Estimates for ideal, clean interfaces

CoSn2(110)/NbAs2(20-1) junction by surrogate r²SCAN+rVV10 -> W_sep 1.6 J m⁻²
Fm-3m NaH(100) on F-43m InSb(110) by surrogate r²SCAN+rVV10 -> W_sep 0.35 J m⁻²
WC(10-10)/KPrO2(10-14) junction by surrogate r²SCAN+rVV10 (remark: this method failed a lab check: work of separation) -> W_sep 0.96 J m⁻²
V3S(110)/Cu3Au(110) junction by surrogate r²SCAN+rVV10 -> W_sep 2.74 J m⁻²
NbC(100)/Zr2Ni(110) junction by surrogate r²SCAN+rVV10 -> W_sep 3.1 J m⁻²
Na3AgO2(001)/LiBr(100) junction by surrogate r²SCAN+rVV10 -> W_sep 0.38 J m⁻²
V3Ge(100)/YB2(10-11) junction by surrogate r²SCAN+rVV10 -> W_sep 3.82 J m⁻²
CoGa(111)/Mo3Ge(100) junction by surrogate r²SCAN+rVV10 -> W_sep 4.81 J m⁻²